Machine-learning estimates, not calculations

| formula | method | remark | work of separation [J/m^2] |
|---|---|---|---|
| LaPt2(110)/LaH2(110) interface | estimated r2SCAN+rVV10 | - | 2.2 |
| Nb3Pt(100)/PtGe2(010) interface | estimated r2SCAN+rVV10 | - | 3.4 |
| Ti3AlN(110)/β-Co(100) interface | estimated r2SCAN+rVV10 | - | 4.6 |
| BaPd(111)/cubic ZrO2(111) interface | estimated r2SCAN+rVV10 | this method failed a lab check: work of separation | 0.8 |
| Fm-3m YP(100) on Pm-3m YZn(110) | estimated r2SCAN+rVV10 | - | 1.5 |
| Rh(100)/Ga(100) interface | estimated r2SCAN+rVV10 | - | 4.4 |
| P63/mmc Er(0001) on Fm-3m PtSn2(111) | estimated r2SCAN+rVV10 | - | 2.6 |
| NiSb2(010)/ferroelectric orthorhombic HfO2(100) interface | estimated r2SCAN+rVV10 | this method failed a lab check: work of separation | 0.4 |
| Ir(111)/NiAl(110) interface | estimated r2SCAN+rVV10 | - | 4.8 |
| MoSi2(101)/CuAl2(110) interface | estimated r2SCAN+rVV10 | - | 3 |
| TaN(10-10) [P-62m]/Ag(110) interface | estimated r2SCAN+rVV10 | - | 2.6 |
| Pm-3m TiIr3(110) on Pmc21 AlGaN2(100) [wurtzite (11-20)] | estimated r2SCAN+rVV10 | this method failed a lab check: work of separation | 2.6 |